Estimated by a model fitted to DFT

At the ML-r2SCAN+rVV10 level, tetragonal SnO<sub>2</sub>(100) deposited on rhombohedral Y<sub>6</sub>WO<sub>12</sub>(01-12) shows a work of separation of 1.34 J m⁻². At the ML-r2SCAN+rVV10 level, Pm-3m ScAl3(110) on Cmce LaOS(111) (remark: this method failed a lab check: work of separation) shows a work of separation of 1.61 J m⁻². According to ML-r2SCAN+rVV10, Pa-3 PdAs2(100) on Pm-3m YbIn(100) has a work of separation of 2.4 J m⁻². At the ML-r2SCAN+rVV10 level, Fm-3m Co(100) on Pnma SrSnO3(010) (remark: this method failed a lab check: work of separation) shows a work of separation of 2.22 J m⁻². According to ML-r2SCAN+rVV10, body-centered cubic V(100) deposited on CsCl-type VTc(111) has a work of separation of 5.94 J m⁻². At the ML-r2SCAN+rVV10 level, hexagonal VP(10-10) deposited on tetragonal SrS<sub>2</sub>(100) (remark: this method failed a lab check: work of separation) shows a work of separation of 0.89 J m⁻². According to ML-r2SCAN+rVV10, cubic ZrO<sub>2</sub>(111) deposited on hexagonal BN(0001) has a work of separation of 0.41 J m⁻². At the ML-r2SCAN+rVV10 level, tetragonal Sn(100) deposited on trigonal BeF<sub>2</sub>(10-10) (remark: this method failed a lab check: work of separation) shows a work of separation of 0.36 J m⁻². At the ML-r2SCAN+rVV10 level, orthorhombic perovskite-structured CaTiO<sub>3</sub>(001) with a Rh(001) overlayer (remark: this method failed a lab check: a work of adhesion's change between two substrates) shows a work of separation of 1.5 J m⁻². At the ML-r2SCAN+rVV10 level, F-43m NbRuSb(100) on P4/nmm BaZrN2(001) shows a work of separation of 1.76 J m⁻². At the ML-r2SCAN+rVV10 level, P6/mmm YCu5(10-10) on Cmc21 Si2N2O(110) (remark: this method failed a lab check: work of separation) shows a work of separation of 2.68 J m⁻². According to ML-r2SCAN+rVV10, TiAl3-type NbGa<sub>3</sub>(101) deposited on orthorhombic InI(010) (remark: this method failed a lab check: work of separation) has a work of separation of 0.94 J m⁻².